Learned estimates of DFT results for known or invented materials.

Calculations on LaVMgO4 (space group Cmcm) with ML-HSE06 yield a predicted band gap of 2.62 eV.
Calculations on Zn2PIr6Pd3 (space group Pm-3m) with ML-r2SCAN yield a plasma frequency of 4.77 eV.